Machine-learning estimates, not calculations

According to ML-predicted r2SCAN+rVV10, orthorhombic YGe3(010)/cubic LaRu2(111) has a work of separation of 2.83 J/m².
According to ML-predicted r2SCAN+rVV10, hexagonal PtSn(10-11)/cubic Co2MnSn(100) has a work of separation of 3.68 J/m².
According to ML-predicted r2SCAN+rVV10, C2/m CoGe(110) on Im-3m Na(100) has a work of separation of 1.5 J/m².
According to ML-predicted r2SCAN+rVV10, cubic Cr(111)/cubic YPt2(111) has a work of separation of 3.71 J/m².
At the ML-predicted r2SCAN+rVV10 level, P6/mmm MgB2(0001) on P4/nmm AcOBr(001) (remark: this method failed a lab check: work of separation) shows a work of separation of 0.31 J/m².
At the ML-predicted r2SCAN+rVV10 level, cubic Co2FeGa(111)/cubic Al(111) shows a work of separation of 4.18 J/m².
At the ML-predicted r2SCAN+rVV10 level, orthorhombic CrB4(001)/rhombohedral Al2O3(0001) (remark: this method failed a lab check: work of separation) shows a work of separation of 1.51 J/m².
At the ML-predicted r2SCAN+rVV10 level, orthorhombic Pd2B(110)/orthorhombic SnS(100) (remark: this method failed a lab check: work of separation) shows a work of separation of 1.12 J/m².
According to ML-predicted r2SCAN+rVV10, cubic NbO(100)/cubic BaNbO3(100) has a work of separation of 4.43 J/m².
According to ML-predicted r2SCAN+rVV10, Fm-3m AcH2(110) on I-4 Zr3Te(101) has a work of separation of 1.58 J/m².
According to ML-predicted r2SCAN+rVV10, hexagonal Zr5Al3C(0001)/tetragonal TiAl(001) has a work of separation of 3.79 J/m².
At the ML-predicted r2SCAN+rVV10 level, rhombohedral PdCoO2(01-12)/cubic AlAs(110) (remark: this method failed a lab check: work of separation) shows a work of separation of 1.27 J/m².
According to ML-predicted r2SCAN+rVV10, cubic Cu(111)/tetragonal TaO2(100) has a work of separation of 1.04 J/m².
According to ML-predicted r2SCAN+rVV10, SiC(100) (F-43m)/orthorhombic CaCl2(110) has a work of separation of 1.56 J/m².
According to ML-predicted r2SCAN+rVV10, CaWO4(112) (scheelite type) with a Sr(111) overlayer (remark: this method failed a lab check: a work of adhesion's change between two substrates) has a work of separation of 0.91 J/m².
At the ML-predicted r2SCAN+rVV10 level, Im-3m Ta(110) on F-43m InP(110) (remark: this method failed a lab check: work of separation) shows a work of separation of 2.91 J/m².
At the ML-predicted r2SCAN+rVV10 level, rhombohedral RbLuSe2(10-14)/rhombohedral KLaTe2(0001) shows a work of separation of 0.34 J/m².
According to ML-predicted r2SCAN+rVV10, cubic C(110)/tetragonal CaWO4(001) has a work of separation of 1.44 J/m².
At the ML-predicted r2SCAN+rVV10 level, cubic Ir(110)/tetragonal MgSiAs2(001) (remark: this method failed a lab check: work of separation) shows a work of separation of 3.42 J/m².
At the ML-predicted r2SCAN+rVV10 level, orthorhombic NiSb2(010)/orthorhombic Ba3P4(010) (remark: this method failed a lab check: work of separation) shows a work of separation of 0.87 J/m².
At the ML-predicted r2SCAN+rVV10 level, hexagonal Ta3AlC2(0001)/orthorhombic YGe(001) shows a work of separation of 2.97 J/m².
At the ML-predicted r2SCAN+rVV10 level, P63/mmc Ti2AlC(0001) on Pm-3m ScPd3(100) shows a work of separation of 4.6 J/m².
According to ML-predicted r2SCAN+rVV10, P63/mmc Zr(10-10) on I4/mcm Ir3Si(101) has a work of separation of 5.48 J/m².
At the ML-predicted r2SCAN+rVV10 level, tetragonal CuAu(001)/hexagonal CdSe(0001)A (remark: this method failed a lab check: work of separation) shows a work of separation of 1.44 J/m².
At the ML-predicted r2SCAN+rVV10 level, F-43m InSb(111)B on P63mc BeO(0001)A shows a work of separation of 0.79 J/m².
At the ML-predicted r2SCAN+rVV10 level, rhombohedral MoB2(10-14)/hexagonal Ti(10-10) shows a work of separation of 5.14 J/m².
According to ML-predicted r2SCAN+rVV10, P-3m1 SnSe2(0001) on F-43m GaN(111)A has a work of separation of 1.11 J/m².
At the ML-predicted r2SCAN+rVV10 level, tetragonal Dy2O2Te(103)/trigonal CaMg2As2(0001) shows a work of separation of 0.88 J/m².
At the ML-predicted r2SCAN+rVV10 level, P4/nmm LaCuOSe(102) on F-43m CdS(100) shows a work of separation of 0.87 J/m².
According to ML-predicted r2SCAN+rVV10, hexagonal Nb2GaC(0001)/cubic Ni3Si(110) has a work of separation of 5.03 J/m².
At the ML-predicted r2SCAN+rVV10 level, orthorhombic Ni3B(001)/hexagonal BN(0001) (remark: this method failed a lab check: work of separation) shows a work of separation of 0.95 J/m².
At the ML-predicted r2SCAN+rVV10 level, tetragonal Nb4N5(100)/orthorhombic Ag2BaSnSe4(010) (remark: this method failed a lab check: work of separation) shows a work of separation of 1.31 J/m².